These calculated values have been blurred a little, so none is exact.

The E(−/+) - E_VBM for the F_O-Ca_Zr associate in baddeleyite (ZrO2) (remark: the host may rearrange around Ca_Zr–F_O(+1)), according to approximate r²SCAN, is about 0.21 eV.
What does approximate r²SCAN give for the E(d = 4.77 Å) − E(nearest pair) for q = -2 (lowest found) of the V_S-C_S associate in 2H-MoS2? about 0.68 eV.
The energy to transfer the dopant from the In0.5Al0.5P interior to the interface for the Sb-on-P substitutional defect at the interface of In0.5Al0.5P on (001)-oriented In0.5Ga0.5P (1.55·10¹⁴ at./cm²), according to approximate HSE06, is -0.18 eV.
For the As_Si-As_Si associate in low quartz (SiO2) (remark: the host may rearrange around As_Si–As_Si(-2)), the approximate HSE06 complex binding energy (energy cost of separating the pair) for (As_Si-As_Si)^2- from As_Si^- + As_Si^- is about 0.50 eV.
The approximate r²SCAN migration barrier along [0 0 1] for diffusion of interstitial Cu in trigonal GeO2 (P3_121, α-quartz, singly positive) is 0.11 eV.
In the approximate HSE06 description of the H_i-Mg_Al associate in rhombohedral LaAlO3, the complex binding energy (energy cost of separating the pair) for neutral defects is about 5.86 eV.
